Output of a DFT surrogate for possibly hypothetical materials:

Calculations on a film of ScRh on Ga<sub>2</sub>AsP(001) with ML-r2SCAN with HSE06 band edges (remark: this method failed a lab check) yield an electron barrier of 0.81 eV. Calculations on a film of PdSn<sub>3</sub> on Si(111), with segregated Bi with ML-r2SCAN with HSE06 band edges (remark: this method failed a lab check) yield an electron barrier of 0.52 eV. With ML-r2SCAN with HSE06 band edges, we obtain for a film of CaBi<sub>2</sub> on Ge(111) (remark: this method failed a lab check) an electron barrier of 0.51 eV. Calculations on a film of Pt<sub>3</sub>Sn on CdSe(0001) with ML-r2SCAN with HSE06 band edges (remark: this method failed a lab check) yield an electron barrier of 0.12 eV. With ML-r2SCAN with HSE06 band edges, we obtain for a film of V<sub>3</sub>Sn on c-BN(110) (remark: this method failed a lab check) an electron barrier of 3.09 eV. Calculations on a film of CrGe on Ge(001) with ML-r2SCAN with HSE06 band edges (remark: this method failed a lab check) yield an electron barrier of 0.60 eV. Calculations on a film of NbAl<sub>3</sub> on O-terminated diamond(111) with ML-r2SCAN with HSE06 band edges (remark: this method failed a lab check) yield an electron barrier of 3.05 eV. Calculations on a film of YRh<sub>5</sub> on InAlAs<sub>2</sub>(001) with ML-r2SCAN with HSE06 band edges (remark: this method failed a lab check) yield an electron barrier of 0.46 eV. Calculations on a film of ScNi<sub>2</sub>Ga on Ge(110) with ML-r2SCAN with HSE06 band edges (remark: this method failed a lab check) yield an electron barrier of 0.38 eV. Calculations on a film of TiZn<sub>3</sub> on AlSb(110) with ML-r2SCAN with HSE06 band edges (remark: this method failed a lab check) yield an electron barrier of 0.92 eV. Calculations on MoB on ZnO(10-10) with ML-r2SCAN with HSE06 band edges (remark: this method failed a lab check) yield an electron barrier of -0.02 eV. With ML-r2SCAN with HSE06 band edges, we obtain for a film of Rh<sub>3</sub>Te<sub>2</sub> on Si(110), with segregated As (remark: this method failed a lab check) an electron barrier of 0.48 eV. Calculations on a film of Cu<sub>2</sub>Sb on 3C-SiC(001) with ML-r2SCAN with HSE06 band edges (remark: this method failed a lab check) yield an electron barrier of 0.39 eV. Calculations on a film of V<sub>2</sub>C on CdS(10-10) with ML-r2SCAN with HSE06 band edges (remark: this method failed a lab check) yield an electron barrier of 0.08 eV. With ML-r2SCAN with HSE06 band edges, we obtain for a film of NbS on Ge(110) (remark: this method failed a lab check) an electron barrier of 0.49 eV. With ML-r2SCAN with HSE06 band edges, we obtain for TiNi3 on c-BN(110) (remark: this method failed a lab check) an electron barrier of 3.13 eV. Calculations on a film of Ta<sub>3</sub>Sb on GaN(10-10) with ML-r2SCAN with HSE06 band edges (remark: this method failed a lab check) yield an electron barrier of 0.76 eV. With ML-r2SCAN with HSE06 band edges, we obtain for a film of ZrIr<sub>3</sub> on Si(111), with segregated Au (remark: this method failed a lab check) an electron barrier of 0.58 eV. With ML-r2SCAN with HSE06 band edges, we obtain for LaNi3 on AlGaSb2(110) (remark: this method failed a lab check) an electron barrier of 0.28 eV. Calculations on a film of Sc<sub>3</sub>In on SiGe(110) with ML-r2SCAN with HSE06 band edges (remark: this method failed a lab check) yield an electron barrier of 0.49 eV. With ML-r2SCAN with HSE06 band edges, we obtain for a film of LaGa<sub>2</sub> on c-BN(001) (remark: this method failed a lab check) an electron barrier of 3.28 eV. With ML-r2SCAN with HSE06 band edges, we obtain for Ta2Se on BAs(001) (remark: this method failed a lab check) an electron barrier of 1.27 eV. Calculations on ZrH on N-terminated diamond(001) with ML-r2SCAN with HSE06 band edges (remark: this method failed a lab check) yield an electron barrier of 3.60 eV. Calculations on a film of Hf<sub>2</sub>Ga<sub>3</sub> on α-Ga<sub>2</sub>O<sub>3</sub>(11-20) with ML-r2SCAN with HSE06 band edges (remark: this method failed a lab check) yield an electron barrier of 0.26 eV.